Machine-learning estimates, not calculations

ML-r2SCAN+rVV10 gives Ca(111) bonded to berlinite-type AlPO4(10−12) (remark: this method failed a lab check: a work of adhesion's change between two substrates) a work of interfacial separation per unit area of 1.66 J/m². ML-r2SCAN+rVV10 predicts that the tetragonal Mo5Ge3(110)/cubic SrCl2(110) interface (remark: this method failed a lab check: work of separation) has an interface separation energy of 0.95 J/m². ML-r2SCAN+rVV10 gives the tetragonal MnPd(001)/cubic ScAl3(110) interface an interface separation energy of 3.44 J/m². ML-r2SCAN+rVV10 gives the rhombohedral Ti5Al2C3(0001)/orthorhombic GdAlO3(100) interface (remark: this method failed a lab check: work of separation) an interface separation energy of 2.58 J/m².